Output of a DFT surrogate for known or invented materials (not first-principles results):

[ML-r2SCAN meta-GGA] Cu6Cd3Al2P3S15 in P21/c, neutral Cd monovacancy (VCd), μ_Cd at the Cd-rich limit: formation energy = 1.2 eV
[ML-r2SCAN meta-GGA] Re7Fe4Nb14SiC7 in P63/mmc, neutral C monovacancy (VC), μ_C at the C-rich limit: formation energy = 1.7 eV
[ML-r2SCAN meta-GGA] silver niobate in R3c, neutral O monovacancy (VO), μ_O at the O-rich limit: formation energy = 4.4 eV
[ML-r2SCAN meta-GGA] Sc3InO6 in Ibam, neutral O monovacancy (VO), μ_O at the O-rich limit: formation energy = 4.5 eV
[ML-r2SCAN+U] Sc2CO in R-3m, neutral O monovacancy (VO), μ_O at the O-rich limit: formation energy = 6.5 eV
[ML-HSE06 hybrid DFT] NiLiSbO4 in Imma, neutral O monovacancy (VO), μ_O at the O-rich limit: formation energy = 3.5 eV
[ML-r2SCAN+D4] Pd2AsSe3 in C2/m, neutral Se monovacancy (VSe), μ_Se at the Se-rich limit: formation energy = 1.3 eV
[ML-r2SCAN meta-GGA] Ga2CaHf6 in P-62m, neutral Ga monovacancy (VGa), μ_Ga at the Ga-rich limit: formation energy = 3.1 eV